* orthorhombic Ca7Cu2Ga2 [Imm2]: ML-DFT-r2SCAN elastic modulus c66 22.2 GPa